| crystal | symmetry | method | electrical resistivity at 300 K [uOhm cm] |
|---|---|---|---|
| YbPdAl2 | Cmcm | ML-PBEsol+SOC | 17.3 |
| Ti4CO4 | P-3 | ML-r²SCAN | 67 |
| LaNi2PN | Pm-3n | ML-PBEsol | 34.1 |
| Hf2ZrN | P6_3/mmc | ML-r²SCAN | 44.5 |
| Sr2AlZnIr2 | P31m | ML-r²SCAN | 27.0 |
| LaNi4Sb4Ru | Cm | ML-PBEsol+SOC | 44.1 |
| HfRh3C | Pm-3m | ML-r²SCAN | 61 |
| TiCuAs5W | Amm2 | ML-PBEsol | 48 |
| YCu5 | P6/mmm | ML-PBEsol | 9.3 |
| Be7PbSn8As16 | I-4 | ML-PBEsol+SOC | 60 |
| Sc3Nb10V2C10 | Pmmm | ML-r²SCAN | 46.1 |
| Ce3In3Cu2Ni15 | P6_3/mmc | ML-r²SCAN | 50 |
| MoAlB4 | P6/mmm | ML-r²SCAN | 12.4 |
| Ti3Pt7Cu4 | Cmmm | ML-PBEsol | 22.7 |
| Ba5ZnGa2 | I4/mcm | ML-PBEsol | 197 |
| ScZn9Cd7GaAu14 | Pmmm | ML-PBEsol | 14.3 |